Estimated by a model fitted to DFT

surrogate r2SCAN+rVV10 run on Al(111) on TiAl-terminated Ti3AlN(001) (remark: this method has passed no lab check, and failed one on pairs that react) finished: ideal work of separation = 2.43 J m⁻²
surrogate r2SCAN+rVV10 run on Al(100) on a LaSe(100) substrate finished: ideal work of separation = 1.29 J m⁻²
surrogate r2SCAN+rVV10 run on Fm-3m CdF2(111) on P-6m2 GaSe(0001) finished: ideal work of separation = 0.42 J m⁻²
surrogate r2SCAN+rVV10 run on Na(110) on a K3Sb(0001) substrate (remark: this method failed a lab check: work of separation) finished: ideal work of separation = 0.26 J m⁻²
surrogate r2SCAN+rVV10 run on Au(111) on an YGe3(021) substrate finished: ideal work of separation = 2.05 J m⁻²
surrogate r2SCAN+rVV10 run on Pt(111) on PbO(001) (litharge structure) (remark: this method failed a lab check: a work of adhesion's change between two substrates) finished: ideal work of separation = 1.19 J m⁻²
surrogate r2SCAN+rVV10 run on CoAl(110) on an In2Ge2O7(110) substrate (remark: this method failed a lab check: work of separation) finished: ideal work of separation = 2.03 J m⁻²
surrogate r2SCAN+rVV10 run on Mg3Sb2(10-11) on a Sr4As2O(110) substrate finished: ideal work of separation = 1.07 J m⁻²